Learned estimates of DFT results for real and hypothetical materials.

monoclinic B2RbAlO4 (P2/m) by ML-r²SCAN => net magnetization 0.000 μB per atom
Cd2Ru2O7 (Fd-3m) by ML-r²SCAN+rVV10 => net magnetization 0.000 μB per atom